# Estimates from a network trained on simulations for known or invented materials (not simulated directly)

Compound & Symmetry & Case & Method & Result \\
\hline
HfTi$_{7}$O$_{16}$ & Immm & - & ML-r2SCAN & largest phonon band gap 19 cm-1 \\
Ag$_{2}$InAlSe$_{4}$ & I$\bar{4}$ & - & ML-r²SCAN+rVV10 & vibrational free energy at 200 K -7.9 meV per atom \\
MnAlGe2 & Cmcm & - & ML-r2SCAN & N(E$_{F}$) 0.306 per eV per atom \\
TiFe6Si6 & P6/mmm & - & ML-r2SCAN & elastic tensor component C$_{44}$ 99.6 GPa \\
ScCa$_{15}$Bi$_{4}$ & P4/mmm & - & ML-r2SCAN & lightness (L*) 71.3 \\
TlSeO$_{2}$F & P2$_{1}$/m & - & ML-r2SCAN & hole Fröhlich coupling constant 6.2 \\
Ga2Ag & I4/mmm & - & ML-r2SCAN & lowest of the three principal unscreened plasma energies 7.30 eV \\
Y$_{3}$Cd & Pmmn & - & ML-r2SCAN & ħω_p (intraband, unscreened) 2.13 eV \\
Bi$_4$AlSc$_{15}$ & P4/mmm, tetragonal & - & ML-r2SCAN & plasma frequency along the direction where it is lowest 2.37 eV \\
Ba$_{2}$MgPoO$_{6}$ & Fm$\bar{3}$m & - & ML-r2SCAN & net magnetization 0.000 μ_B/atom \\
CuAlTeO & Cc & T = 300 K & ML-r2SCAN & anharmonic phonon line width in % of frequency (heat-capacity-weighted average) 3.56 \\
interface of InAsP (81.25% P) with CdSSe (25% Se), (001) orientation, at the in-plane lattice constant of InP & - & - & ML-HSE06 + SOC & predicted bandgap of the first layer 1.18 eV \\
Mn$_{2}$GaFe$_{2}$BO$_{8}$ & P4$_{1}$22 & - & ML-r²SCAN+U & Poisson ratio 0.323 \\
BaCaCuSb4Pd3 & P-3m1 & - & ML-r2SCAN & reflectance (λ = 650 nm) 51.8 % \\
Li3Hf3Al4Ag3Ge2Te13 & P21/m & - & ML-r²SCAN + SOC & valence-band spin-splitting energy 0.00 meV \\
Mo$_{3}$SiRu$_{2}$ & Pmmn & - & ML-r²SCAN+rVV10 & elastic tensor component C$_{66}$ 131.1 GPa \\